A fitted model's guesses (not simulated directly):

face-centered cubic Pb (111) deposited on rhombohedral KYS2 (10-11) by ML-r²SCAN+rVV10 with HSE06 band edges (remark: this method failed a lab check) → electron barrier height 0.80 eV
SiO2 covered by Mo3Al by ML-DFT (r2SCAN) (remark: a learned potential made the glass; this method failed a lab check) → effective work function 4.02 eV
La5YGe4 in R-3, #148 by ML-r²SCAN, quasi-harmonic to first order → direction-averaged linear expansion coefficient αL(300 K) computed with the r2SCAN functional 11.1 ×10⁻⁶ K⁻¹
Cs2Zn3Te2S2 in Pban, #50 by ML-GW (G₀W₀@r²SCAN) → predicted electronic band gap 3.50 eV
amorphous As28Se64S8 by ML-r²SCAN+D3 (remark: a learned potential made the glass) → predicted bandgap energy with band tails omitted 1.66 eV
roterbärite (BiCuPdSe3), Pa incorporated on the Cu sublattice by ML-hybrid DFT (HSE06) (remark: further charges may be stable) → charge-state transition level (+/0) referenced to the VBM 0.92 eV
CaSb5O9 in P1, #1 by ML-r²SCAN+rVV10 and HSE06 → clamped-ion dielectric permittivity ε(∞) 4.40
Ba6Hf5TiO18 in C2/m, #12 by ML-DFT (r2SCAN) (remark: without LO-TO splitting) → highest phonon wavenumber at q = 0 (without LO–TO splitting) 807 cm-1
Ba2Mg2Si3 in C2/m, #12 by ML-DFT (r2SCAN) → intraband plasma frequency 1.71 eV
NaBiTe2 in R-3m, #166, (10-11) facet by ML-r²SCAN+rVV10 → surface energy 0.44 J m-2
Mg8In2Sb in C2/m, #12, neutral Sb vacancy, Sb-rich limit by ML-DFT (r2SCAN) → formation energy E_f 1.88 eV
ZrO2 covered by AlSr, interfacial oxygen 2 nm⁻² by ML-DFT (r2SCAN) (remark: a learned potential made the glass; this method failed a lab check) → effective work function 3.53 eV
CaIr4Si3 in P4/mmm, neutral Ca vacancy, Ca-rich by ML-DFT (r2SCAN) → formation energy E_f 3.90 eV
MgZnSeS in P3m1, #156 by ML-DFT (r2SCAN) → κL (avg., isotopically pure, 300 K, r2SCAN-BTE) 17.1 W m-1 K-1
tetragonal TaTe4 (100) deposited on orthorhombic LaAsTe (101) by ML-r²SCAN+rVV10 with HSE06 band edges (remark: this method failed a lab check) → electron barrier height 0.37 eV
Ba2CaTc3I3O12 in Pbcn, #60, at a temperature of 300 K by ML-r²SCAN+U → kL (no isotope scattering) 0.71 W m-1 K-1
Ir in Fm-3m, #225, Sc at infinite dilution by ML-DFT (r2SCAN) → enthalpy of dissolution of the solute from its elemental form -2.41 eV
Sb3PdSi4 in P21/m, neutral Si vacancy, Si-rich by ML-DFT (r2SCAN) → formation energy E_f 0.69 eV
copper containing dissolved bromine at 700 kelvin by ML-DFT (r2SCAN) → grain boundary segregation free energy -1.12 eV
crystalline TiN on amorphous HfO2 by ML-DFT (r2SCAN) (remark: a learned potential made the glass) → work of separation W_sep without relaxation 1.80 J m-2
Im-3m Cs(110) on I-42d CdSnP2(110) by ML-r²SCAN+rVV10 with HSE06 band edges (remark: this method failed a lab check) → electron barrier height 0.11 eV
BaSr2LaPd in P4/mmm, #123 by ML-DFT (r2SCAN) → incompressibility 21.8 GPa
Ca2MgAuN in P1, #1 by ML-DFT (r2SCAN) → predicted electronic band gap 0.00 eV
interface of In0.1875Ga0.8125As0.375P0.625 with GaAsSb (Sb fraction 0.0625) grown on GaAs(001) by ML-HSE06 + SOC (remark: this method failed a lab check) → valence band offset (In0.1875Ga0.8125As0.375P0.625 relative to GaAs0.9375Sb0.0625) -0.34 eV